Predictions of a model fitted to DFT for real and hypothetical materials (not simulated directly).

| Compound | Symmetry | Case | Functional | Remark | Result |
|---|---|---|---|---|---|
| interface between a-B0.9Al0.1O1.5 and Ga2AsP | - | - | ML-r²SCAN with hybrid band edges | a learned potential made the glass; this method failed a lab check | CBO (insulator relative to the semiconductor) 3.86 eV |
| bcc tantalum | - | Zn in dilute solid solution | ML-DFT (r2SCAN) | - | solution enthalpy referenced to the pure solute element 0.28 eV |
| Sc5Si3B5As2 | No. 146 | (11-20) surface plane | ML-DFT (r2SCAN) | - | surface formation energy 1.56 J/m^2 |
| barium antimonate (BaSb2O6) | No. 162 | Rh substituting for Sb | ML-hybrid DFT (HSE06) | further charges may be stable | transition level ε(0/+) measured from the VBM 0.79 eV |
| lanthanum gallate (LaGaO3) | No. 62 | (112) surface plane | ML-DFT (r2SCAN) | - | surface formation energy 1.26 J/m^2 |
| YMg2Au4Al | No. 166 | - | ML-DFT (r2SCAN) | - | estimated bandgap energy 0.00 eV |
| Ba3Ca3Zn2Si4 | No. 14 | - | ML-DFT (r2SCAN) | - | bulk modulus K 36.3 GPa |
| Hf2RhAg3 | No. 99 | (100) surface plane | ML-DFT (r2SCAN) | - | r2SCAN-calculated oxygen adsorption energy ΔE_O -2.39 eV |
| MgZn2Be2Te5 | No. 160 | - | ML-r²SCAN+rVV10 | - | estimated bandgap energy 2.08 eV |
| terbium dialuminide (TbAl2) | No. 191 | diffusion of interstitial Al, path: the easiest | ML-r²SCAN on a learned potential's paths | - | activation energy for migration 0.59 eV |
| Ca7Mn7Sn7S8Cl26 | No. 2 | - | ML-r²SCAN+rVV10 | - | effective hole mass 4.6 m0 |
| La3In contact to AlGaN2(0001) | - | - | ML-DFT (r2SCAN) | - | specific interfacial energy -0.12 J/m^2 |
| spinel MgSc2S4(110)/anti-PbCl2-type Cs2S(100) | - | - | ML-r²SCAN+rVV10 | this method failed a lab check | separation work 0.68 J/m^2 |
| K2Y5NiMo9S15 | No. 156 | - | ML-DFT (r2SCAN) | - | intrinsic resistivity at 300 K 195 micro-ohm cm |
| Re2CBr3 | No. 42 | - | ML-r²SCAN+rVV10 | - | effective hole mass 3.8 m0 |
| Au3ScO6 | No. 2 | interstitial H | ML-hybrid DFT (HSE06) | further charges may be stable | transition level ε(0/+) measured from the VBM 1.70 eV |